compound  symmetry  functional  remark  result
amorphous SiO2/HfO2 with an oxide layer of 75% Nd and 25% Ge  -  ML-r2SCAN  a learned potential made the glass; this method failed a lab check; the HfO2 is largely crystalline  V_t shift -0.460 V
(SF3)(BF4)  Cmc21  ML-PBEsol  -  bulk elastic modulus 9.0 GPa